Machine-learning estimates, not calculations

* Os (0001) [P63/mmc]/Sr2ZnN2 (110) [I4/mmm] interface: estimated r2SCAN+rVV10 (remark: this method failed a lab check: work of separation) work per unit area to separate the interface into two free surfaces 1.95 J/m²
* YPd3 (100) [Pm-3m]/CaS (100) [Fm-3m] interface: estimated r2SCAN+rVV10 (remark: this method failed a lab check: work of separation) work per unit area to separate the interface into two free surfaces 1.59 J/m²
* Zn (0001) [P63/mmc]/InTaO4 (010) [P2/c] interface: estimated r2SCAN+rVV10 (remark: this method failed a lab check: work of separation) work per unit area to separate the interface into two free surfaces 0.9 J/m²
* Ti (0001)/Si-terminated CoSi (111) (FeSi type) interface: estimated r2SCAN+rVV10 (remark: this method has passed no lab check, and failed one on pairs that react) reversible work per unit area to separate the interface into two free surfaces 4.83 J/m²
* ScPt3 (100) [Pm-3m]/Sr3P4 (100) [Fdd2] interface: estimated r2SCAN+rVV10 (remark: this method failed a lab check: work of separation) work per unit area to separate the interface into two free surfaces 3.43 J/m²
* Ir2P (100) [Fm-3m]/Tm (10-10) [P63/mmc] interface: estimated r2SCAN+rVV10 work per unit area to separate the interface into two free surfaces 5.17 J/m²
* Na (110) [Im-3m]/Y5Si3 (10-10) [P63/mcm] interface: estimated r2SCAN+rVV10 work per unit area to separate the interface into two free surfaces 1 J/m²
* Pt2B (0001) [P63/mmc]/CoSi2 (111) [Fm-3m] interface: estimated r2SCAN+rVV10 work per unit area to separate the interface into two free surfaces 3.31 J/m²
* AlAs (110) [F-43m]/SrS (100) [Fm-3m] interface: estimated r2SCAN+rVV10 work per unit area to separate the interface into two free surfaces 0.39 J/m²
* Pm-3n Nb3Te(110) on F-43m ScNiBi(110): estimated r2SCAN+rVV10 (remark: this method failed a lab check: work of separation) work per unit area to separate the interface into two free surfaces 3.02 J/m²
* YIr2 (110) [Fd-3m]/HfW2 (110) [Fd-3m] interface: estimated r2SCAN+rVV10 work per unit area to separate the interface into two free surfaces 6.24 J/m²
* MoB2 (10-14) [R-3m]/PdTe (10-10) [P63/mmc] interface: estimated r2SCAN+rVV10 work per unit area to separate the interface into two free surfaces 1.63 J/m²
* NbPd3 (112) [I4/mmm]/MoS2 (0001) [R3m] interface: estimated r2SCAN+rVV10 (remark: this method failed a lab check: work of separation) work per unit area to separate the interface into two free surfaces 1.24 J/m²
* FeNi3 (111) [Pm-3m]/InF3 (01-12) [R-3c] interface: estimated r2SCAN+rVV10 (remark: this method failed a lab check: work of separation) work per unit area to separate the interface into two free surfaces 1.04 J/m²
* HoRh (110) [Pm-3m]/TiAl (110) [P4/mmm] interface: estimated r2SCAN+rVV10 work per unit area to separate the interface into two free surfaces 2.93 J/m²
* CoGa (110) [Pm-3m]/OsP2 (010) [Pnnm] interface: estimated r2SCAN+rVV10 (remark: this method failed a lab check: work of separation) work per unit area to separate the interface into two free surfaces 2.87 J/m²
* TbZn (110) [Pm-3m]/Sc2C (0001) [P-3m1] interface: estimated r2SCAN+rVV10 work per unit area to separate the interface into two free surfaces 2.22 J/m²
* Cr (110)/BaF2 (111) (fluorite type) interface: estimated r2SCAN+rVV10 (remark: this method failed a lab check: a work of adhesion's change between two substrates) reversible work per unit area to separate the interface into two free surfaces 0.67 J/m²
* BaS3 (001) [P-421m]/CdO (100) [Fm-3m] interface: estimated r2SCAN+rVV10 work per unit area to separate the interface into two free surfaces 0.34 J/m²
* ZrSiSe (001) [P4/nmm]/Ni3N (11-21) [P6322] interface: estimated r2SCAN+rVV10 work per unit area to separate the interface into two free surfaces 1.25 J/m²
* HoTe (100) [Fm-3m]/V5Si3 (100) [I4/mcm] interface: estimated r2SCAN+rVV10 work per unit area to separate the interface into two free surfaces 2.2 J/m²
* NbN (10-11) [P-6m2]/YSi (010) [Cmcm] interface: estimated r2SCAN+rVV10 work per unit area to separate the interface into two free surfaces 3.15 J/m²
* YB12 (111) [Fm-3m]/MoSe2 (0001) [P63/mmc] interface: estimated r2SCAN+rVV10 (remark: this method failed a lab check: work of separation) work per unit area to separate the interface into two free surfaces 0.38 J/m²
* Si (100) [Fd-3m]/KLaO2 (10-14) [R-3m] interface: estimated r2SCAN+rVV10 work per unit area to separate the interface into two free surfaces 1.64 J/m²